Estimates for ideal, clean interfaces

Compound; Theory; Remark; Result
Pm-3m ScPt3(111) on P63/mmc V2AlC(0001); estimated r²SCAN+rVV10; -; separation work 5.48 J/m2
hexagonal V2GaC(0001) deposited on tetragonal CuBSe2(101); estimated r²SCAN+rVV10; this method failed a lab check: work of separation; separation work 2.75 J/m2
P4132 Nb3Al2C(100) on Fd-3m TiW(100) [bcc (100)]; estimated r²SCAN+rVV10; -; separation work 5.19 J/m2
rhombohedral Mo3Te4(10-11) deposited on cubic HfC(100); estimated r²SCAN+rVV10; -; separation work 0.74 J/m2
rutile-structured IrO2(100) with a Ba(110) overlayer; estimated r²SCAN+rVV10; this method has passed no lab check, and failed one on pairs that react; ideal work of separation (W_sep) 3.51 J/m2
tetragonal Nb5Se4(110) deposited on cubic Ir(100); estimated r²SCAN+rVV10; -; separation work 2.95 J/m2
cubic PbTiO3(110) deposited on rhombohedral RbIO3(11-20); estimated r²SCAN+rVV10; -; separation work 0.88 J/m2
cubic NdHg(100) deposited on tetragonal MnPt(001); estimated r²SCAN+rVV10; -; separation work 2.9 J/m2
Mo-ended cubic perovskite-structured SrMoO3(001) with a Na(110) overlayer; estimated r²SCAN+rVV10; this method has passed no lab check, and failed one on pairs that react; ideal work of separation (W_sep) 0.91 J/m2
cubic V3Ge(111) deposited on GaSe(0001) [P63/mmc]; estimated r²SCAN+rVV10; this method failed a lab check: work of separation; separation work 1.87 J/m2
cubic TbAs(100) deposited on tetragonal NbIr(101); estimated r²SCAN+rVV10; -; separation work 2.49 J/m2
cubic ScF3(110) deposited on monoclinic ZrMo2O8(001); estimated r²SCAN+rVV10; -; separation work 0.93 J/m2
Fm-3m Co2FeGa(100) on F-43m InP(110); estimated r²SCAN+rVV10; this method failed a lab check: work of separation; separation work 2.46 J/m2
hexagonal Ta4AlC3(0001) deposited on monoclinic Pd7Se2(001); estimated r²SCAN+rVV10; -; separation work 4.13 J/m2
orthorhombic NiSi(001) deposited on orthorhombic ZnGeN2(010); estimated r²SCAN+rVV10; this method failed a lab check: work of separation; separation work 2.59 J/m2
rhombohedral RbTbS2(0001) deposited on monoclinic LaNbO4(22-1); estimated r²SCAN+rVV10; -; separation work 0.26 J/m2
cubic Al(110) deposited on orthorhombic Cu2MgSiS4(010); estimated r²SCAN+rVV10; this method failed a lab check: work of separation; separation work 0.79 J/m2
R-3m PtCoO2(01-12) on Fd-3m ZnGa2O4(100); estimated r²SCAN+rVV10; this method failed a lab check: work of separation; separation work 2.12 J/m2
orthorhombic YFeO3(001) deposited on cubic GaP(110); estimated r²SCAN+rVV10; -; separation work 1.67 J/m2
tetragonal NbP(103) deposited on tetragonal MoSi2(110); estimated r²SCAN+rVV10; -; separation work 2.66 J/m2
Fd-3m LaPt2(100) on Fd-3m NdPt2(100); estimated r²SCAN+rVV10; -; separation work 3.85 J/m2
rhombohedral PtCoO2(01-12) deposited on orthorhombic Au2O3(100); estimated r²SCAN+rVV10; this method failed a lab check: work of separation; separation work 1.85 J/m2
tetragonal Pr2O2Te(103) deposited on monoclinic ZrS3(001); estimated r²SCAN+rVV10; -; separation work 0.54 J/m2
cubic NbN(100) deposited on hexagonal Er(0001); estimated r²SCAN+rVV10; -; separation work 2.97 J/m2